Learned estimates of DFT results for known or invented materials

crystal & space group & theory & predicted energy gap [eV] \\
\hline
Cl13 Re2 Sb1 & P2$_1$/m & ML-r²SCAN+rVV10 & 1.30 \\
Ir2 Sn1 Th2 & P4/mbm & ML-r²SCAN & 0.00 \\
Os1 Ti3 & Fm$\bar{3}$m & ML-r²SCAN & 0.00 \\
C9H12CuB4O4 & P-1 & ML-r²SCAN+rVV10 & 1.94 \\